Crystal; Symmetry; Method; Remark; Result
Ti6ON2; Pnnm; ML-r2SCAN; -; elastic modulus 311 GPa
amorphous Y61Lu20Mg19 oxide; -; ML-r2SCAN with HSE06's shift; "a learned potential made the glass; this method failed a lab check"; refractive index at a wavelength of 633 nm 1.956
Ba2Zn15Al2; R-3m; ML-r2SCAN; -; Im ε_inter at ħω = 3 eV 12.7
YGaTe; P4/nmm; ML-r2SCAN+rVV10; -; estimated band-gap energy (incl. SOC) 0.00 eV